At the ML-r²SCAN level, an AlScBaTeO6(0001) slab (space group P-3m1, #164) shows an E_vac − E_VBM of 3.88 eV.